Output of a DFT surrogate for real and hypothetical materials (not calculations):

We ran ML-r2SCAN+rVV10 on a film of CuZn(110) on HfC(001) (remark: this method failed a lab check) and found that its separation work is 2.2 J m-2.
We ran ML-r2SCAN+rVV10 on a film of Mg(0001) on NaCl(110) (remark: this method failed a lab check) and found that its separation work is 0.3 J m-2.
When Re(0001) on BaSO4(100) (baryte structure) is calculated with ML-r2SCAN+rVV10 (remark: this method failed a lab check), the separation work is 0.7 J m-2.
When a film of Al(001) on SrO(001) is calculated with ML-r2SCAN+rVV10 (remark: this method failed a lab check), the separation work is 1.0 J m-2.
We ran ML-r2SCAN+rVV10 on Ga(010) on TiSi-ended Ti5Si3(10−11) (Mn5Si3 structure) (remark: this method failed a lab check) and found that its separation work is 2.6 J m-2.
When a film of Rh(111) on W2C(101) is calculated with ML-r2SCAN+rVV10 (remark: this method failed a lab check), the separation work is 4.7 J m-2.
When a film of Ca(001) on PdCoO2(01−12) is calculated with ML-r2SCAN+rVV10 (remark: this method failed a lab check), the separation work is 3.1 J m-2.
When a film of Ta(110) on Mo-ended Mo3Si(001) is calculated with ML-r2SCAN+rVV10 (remark: this method failed a lab check), the separation work is 4.6 J m-2.
We ran ML-r2SCAN+rVV10 on Mg(0001) on TiO2(110) (brookite structure) (remark: this method failed a lab check) and found that its separation work is 1.4 J m-2.
We ran ML-r2SCAN+rVV10 on Ga(010) on Pt2Si(101) (ThH2 structure) (remark: this method failed a lab check) and found that its separation work is 2.5 J m-2.
We ran ML-r2SCAN+rVV10 on a film of Re(0001) on LiYF4(101) (remark: this method failed a lab check) and found that its separation work is 0.5 J m-2.
We ran ML-r2SCAN+rVV10 on a film of Au(001) on quartz-structured GeO2(0001) (remark: this method failed a lab check) and found that its separation work is 0.4 J m-2.
When a film of Rh(001) on OsB2(210) is calculated with ML-r2SCAN+rVV10 (remark: this method failed a lab check), the separation work is 4.4 J m-2.
We ran ML-r2SCAN+rVV10 on AgMg(110) on YF3(001) (β-YF3 structure) (remark: this method failed a lab check) and found that its separation work is 0.9 J m-2.
When a film of Ce(111) on Hf-ended HfB2(0001) is calculated with ML-r2SCAN+rVV10 (remark: this method failed a lab check), the separation work is 3.2 J m-2.
We ran ML-r2SCAN+rVV10 on La(001) on VB(101) (CrB structure) (remark: this method failed a lab check) and found that its separation work is 3.0 J m-2.